Output of a DFT surrogate for possibly hypothetical materials.

compound	space group	case	functional	remark	result
Ag2Mo3Se4	P1, triclinic	-	ML-r2SCANh	-	predicted band-gap energy 1.15 eV
CuCSO3F3 in bilayer form	-	-	ML-r2SCAN+rVV10	this method failed a lab check	work of adhesion 0.150 J/m^2
Hf2SnO6	P21/c, monoclinic	neutral V_Hf, Hf-rich limit	ML-r2SCAN	-	ΔEf 16.40 eV
Zn4Sn3RhP16O48	P1, triclinic	-	ML-r2SCAN	-	G-modulus 23.7 GPa
Cu2Zn2Te3Pb	C2, monoclinic	(40-1) facet	ML-r2SCAN	-	surface formation energy 0.30 J/m^2
SrMnGe2S6	C2/c	-	ML-r2SCAN	without LO-TO splitting	highest Γ-point phonon frequency 424 cm⁻¹
LiCdBrCl2	Pmc21, orthorhombic	-	ML-r2SCAN+rVV10	-	heat of formation -1.55 eV atom⁻¹
GaAs0.8125P0.1875/Ge0.90625Sn0.09375 heterojunction grown on Si0.25Ge0.75(001)	-	-	ML-HSE06 + spin-orbit coupling	this method failed a lab check	valence band offset ΔEv (positive if lower in the second layer) -0.87 eV